According to ML-r2SCAN meta-GGA, W3Sc on amorphous ZrO2 (remark: a learned potential made the glass) has an unrelaxed W_ad of 4.00 J/m².
According to ML-r2SCAN meta-GGA, largely disordered CdSc on amorphous HfSiO4 with 4.5 O/nm² between them (remark: a learned potential made the glass) has an unrelaxed W_ad of 2.73 J/m².